Surrogate-model predictions.

When amorphous Al53La39Nb8 oxide is calculated with ML-r²SCAN (remark: a learned potential made the glass), the static dielectric constant ε_0 is 16.3. We ran ML-r²SCAN on Hf-La-Y-O glass (cation ratio Hf:La:Y = 51:38:11) (remark: a learned potential made the glass) and found that its static dielectric constant ε_0 is 21.5.